These calculated values have been blurred a little, so none is exact

When the Sn_Hf–Ca_Hf complex in baddeleyite-type hafnium oxide is calculated with approximate hybrid DFT (HSE06) (remark: the host may rearrange around Ca_Hf–Sn_Hf(0); the host may rearrange around Ca_Hf(0)), the binding energy (positive if they attract) (between neutral defects) is 0.36 eV. When the P_Si–N_C complex in 4H-silicon carbide in P63mc is calculated with approximate hybrid DFT (HSE06), the binding energy (positive if they attract) (Fermi level at the conduction band's bottom) is 1.01 eV. We ran approximate hybrid DFT (HSE06) on the Y_Al–Sc_Al complex in wurtzite aluminum nitride and found that its transition level above valence band (0/-1) is 5.6 eV. When the Zn_Ga–N_O complex in monoclinic IGZO (InGaZnO4) in P2/m (ordered alloy) is calculated with approximate hybrid DFT (HSE06), the binding energy (positive if they attract) (N_O(0) + Zn_Ga(-1) → N_O–Zn_Ga(-1)) is 0.04 eV. When Ge on Zr's site next to Sc on Zr's site in monoclinic ZrO2 in P21/c is calculated with approximate hybrid DFT (HSE06) (remark: the host may rearrange around Ge_Zr–Sc_Zr(+1)), the transition level above valence band (+1/0) is 0.98 eV. We ran approximate DFT (r2SCAN) on migration of the fluorine interstitial in diamond-cubic silicon in Fd-3m (+1 charge state) (remark: At the lowest form or the saddle a carrier is only weakly bound, and spreads over much of the supercell) and found that its migration barrier (in all three dimensions) is 2.05 eV. We ran approximate hybrid DFT (HSE06) on the F_i–Ca_Ga complex in alpha-gallium nitride (remark: Ca_Ga–F_i can rearrange into a lower defect) and found that its transition level above valence band (-1/-2) is 1.56 eV.